# A fitted model's guesses for possibly hypothetical materials

[ML-r2SCAN meta-GGA] hexagonal Nb3P2S2 (space group P6_3/mmc, no. 194): bulk modulus = 59 GPa
[ML-r2SCAN meta-GGA] orthorhombic Fe3Ni13 (space group Amm2, no. 38), (001) slab: surface energy = 2.44 J m⁻²
[ML-r2SCAN meta-GGA] amorphous SiO2/HfO2 with an oxide layer of V, at 3.6×10¹⁴ cations/cm² (remark: a learned potential made the glass; this method failed a lab check; the HfO2 is largely crystalline): Vth change = -0.233 V
[ML-r2SCAN meta-GGA] amorphous SiO2/HfO2 with an oxide layer of 50% B and 50% Tl, at 10.9×10¹⁴ cations/cm² (remark: a learned potential made the glass; this method failed a lab check; the HfO2 is largely crystalline): Vth change = -0.925 V